Estimated by a model fitted to DFT

We ran surrogate r2SCAN+rVV10 on CaO(100) deposited on Mg3NF3(100) and found that its interface separation energy is 0.7 J/m2.